Calculated results with some random noise added

beta-Ga2O3 [C2/m], Fe on Ga's site next to S on O's site by approximate DFT-HSE06 → binding energy of the complex (Fe(Ga)^0 + S(O)^0 ⇌ (Fe(Ga)–S(O))^0, energy released on pairing) -0.07 eV
rhombohedral TaLiO3 [R3c], Ca(i) diffusion, doubly positive by approximate DFT-r2SCAN (remark: In r2SCAN the search met a form with two or more host atoms on other elements' sites, 3.2 eV under the path's top) → barrier to long-range migration in three dimensions 4.58 eV
zinc blende AlAs [F-43m], vacancy-assisted diffusion of substitutional Zn on Al sites, net charge -4 by approximate DFT-r2SCAN (remark: The guest and the vacancy have formal charges of one sign, so they may repel, and be kept together only by the definition) → barrier to long-range migration in three dimensions 1.68 eV
corundum (Al2O3), substitutional C impurity at the O site next to an interstitial H atom by approximate DFT-HSE06 (remark: the host may rearrange around C_O–H_i(-3)) → transition level ε(−/3−) measured from the VBM 7.45 eV
baddeleyite-type HfO2, substitutional Sn impurity at the Hf site next to a substitutional Ta impurity at the Hf site by approximate DFT-HSE06 → binding energy of the complex (Sn(Hf)^2- + Ta(Hf)^+ ⇌ (Sn(Hf)–Ta(Hf))^-, energy released on pairing) 0.37 eV
periclase (MgO), substitutional Ga impurity at the Mg site next to an O-site vacancy by approximate DFT-HSE06 → binding energy of the complex (Ga(Mg)^0 + V(O)^0 ⇌ (Ga(Mg)–V(O))^0, energy released on pairing) 1.32 eV
2H-MoS2, substitutional Cl impurity at the S site next to a substitutional Ti impurity at the Mo site by approximate DFT-HSE06 → transition level ε(0/−) measured from the VBM 0.29 eV
3C-SiC [F-43m], substitutional O impurity at the C site next to a C-site vacancy by approximate DFT-HSE06 → binding energy of the complex (neutral pair from neutral constituents, energy released on pairing) 2.56 eV
wurtzite GaN [P63mc], Ca on Ga's site next to interstitial Ga by approximate DFT-HSE06 → transition level ε(2+/0) measured from the VBM 2.91 eV
A-La2O3, substitutional Ge impurity at the La site next to an interstitial H atom by approximate DFT-HSE06 (remark: the host may rearrange around Ge_La–H_i(0)) → binding energy of the complex (Ge(La)^+ + H(i)^- ⇌ (Ge(La)–H(i))^0, energy released on pairing) 1.43 eV
monoclinic ZrHfO4 [Pc], substitutional Al impurity at the Hf site next to a substitutional C impurity at the O site, long-range-ordered alloy by approximate DFT-HSE06 (remark: the host may rearrange around C_O(+4)) → binding energy of the complex (Al(Hf)^- + C(O)^4+ ⇌ (Al(Hf)–C(O))^3+, energy released on pairing) 3.01 eV
rhombohedral LaAlO3 [R-3c], vacancy of O next to interstitial H by approximate DFT-HSE06 (remark: the atom fills the vacancy) → binding energy of the complex (V(O)^0 + H(i)^+ ⇌ (V(O)–H(i))^+, energy released on pairing) 3.76 eV
α-quartz GeO2 [P3121], Ti(i) diffusion, doubly positive by approximate DFT-r2SCAN (remark: At the highest saddle the closed shell isn't the lowest electronic state) → barrier to long-range migration in three dimensions 2.87 eV
monoclinic ZrO2 [P21/c], N on O's site next to Sr on Zr's site by approximate DFT-HSE06 → binding energy of the complex (N(O)^- + Sr(Zr)^2- ⇌ (N(O)–Sr(Zr))^3-, energy released on pairing) -0.68 eV
ZnTe [F-43m], vacancy of Te next to a vacancy of Zn by approximate DFT-HSE06 (remark: v_Te can rearrange into a lower defect) → binding energy of the complex (neutral pair from neutral constituents, energy released on pairing) 3.52 eV
wurtzite AlN [P63mc], substitutional Ge impurity at the Al site next to a substitutional Sc impurity at the Al site by approximate DFT-HSE06 → transition level ε(+/−) measured from the VBM 4.76 eV
α-quartz SiO2 [P3221], substitutional Hf impurity at the Si site next to a substitutional P impurity at the Si site by approximate DFT-HSE06 → binding energy of the complex (Hf(Si)^0 + P(Si)^+ ⇌ (Hf(Si)–P(Si))^+, energy released on pairing) 0.63 eV
cubic Sc2O3, substitutional N impurity at the O site next to a substitutional Zr impurity at the Sc site by approximate DFT-HSE06 → binding energy of the complex (neutral pair from neutral constituents, energy released on pairing) 3.76 eV
zinc-blende GaP [F-43m], vacancy of Ga next to a vacancy of P by approximate DFT-HSE06 (remark: the host may rearrange around v_Ga–v_P(-4); v_Ga can rearrange into a lower defect; v_P can rearrange into a lower defect) → binding energy of the complex (V(Ga)^3- + V(P)^- ⇌ (V(Ga)–V(P))^4-, energy released on pairing) 0.69 eV
rutile SnO2 [P42/mnm], Fe(i) diffusion, doubly positive, unpaired electrons: 4 by approximate DFT-r2SCAN (remark: In r2SCAN, at the highest saddle, a mostly filled level lies 0.29 eV above the host's conduction edge, so with that method's gap the defect may not hold this charge there) → migration energy along [0 0 1] 0.46 eV
beta-Si3N4 [P63/m], substitutional O impurity at the N site next to antisite Si on the N sublattice by approximate DFT-HSE06 → binding energy of the complex (Fermi energy at the valence band edge, energy released on pairing) -0.74 eV
cubic Y2O3 [Ia-3], substitutional F impurity at the O site next to a substitutional N impurity at the O site by approximate DFT-HSE06 → binding energy of the complex (neutral pair from neutral constituents, energy released on pairing) 3.43 eV
garnet Al5Y3O12 [Ia-3d], Si(i) diffusion, net charge +4 by approximate DFT-r2SCAN → barrier to long-range migration in three dimensions 2.25 eV
rutile TiO2 [P42/mnm], substitutional Ga impurity at the Ti site next to an interstitial H atom by approximate DFT-HSE06 (remark: sensitive to the host's soft mode) → binding energy of the complex (neutral pair from neutral constituents, energy released on pairing) 2.89 eV
diamond cubic Si [Fd-3m], P on Si's site next to Sb on Si's site by approximate DFT-HSE06 → transition level ε(+/0) measured from the VBM 0.74 eV
bixbyite In2O3 [Ia-3], substitutional Al impurity at the In site next to a substitutional Mo impurity at the In site by approximate DFT-HSE06 → binding energy of the complex (Fermi energy at the conduction band edge, energy released on pairing) 0.03 eV
InGaZnO4 [P2/m], Al on Zn's site next to F on O's site, an ordered alloy by approximate DFT-HSE06 → binding energy of the complex (Fermi energy at the valence band edge, energy released on pairing) -0.43 eV
zinc blende BN [F-43m], Co(i) diffusion, net charge 0, unpaired electrons: 1 by approximate DFT-r2SCAN → barrier to long-range migration in three dimensions 1.34 eV
zircon-type HfSiO4 [I41/amd], W(i) diffusion, net charge +6 by approximate DFT-r2SCAN → migration energy along [0 0 1] 1.56 eV
zinc blende CdTe [F-43m], Hf(i) diffusion, net charge +4 by approximate DFT-r2SCAN → barrier to long-range migration in three dimensions 1.52 eV
sinoite (Si2N2O), antisite N on the O sublattice next to an O-site vacancy by approximate DFT-HSE06 → binding energy of the complex (N(O)^0 + V(O)^+ ⇌ (N(O)–V(O))^+, energy released on pairing) 0.78 eV
bromellite (BeO), Be-site vacancy next to an O-site vacancy by approximate DFT-HSE06 → binding energy of the complex (V(Be)^- + V(O)^2+ ⇌ (V(Be)–V(O))^+, energy released on pairing) 2.69 eV